formula; space group; case; theory; remark; VBM depth below vacuum [eV]
Sr2BeZrS5; Cmc21; (110) surface, from the bulk band edges; ML-HSE06 hybrid DFT; -; 6.36
monoclinic terbium(III) oxide(100) slab; -; from the bulk band edges; ML-r2SCAN meta-GGA; 4f levels left out; 5.79
YZnOAs; P4/nmm; (001) surface, from the bulk band edges; ML-r2SCAN meta-GGA; -; 4.81
YEr3S6; P21/m; (100) surface, from the bulk band edges; ML-r2SCAN meta-GGA; 4f levels left out; 5.45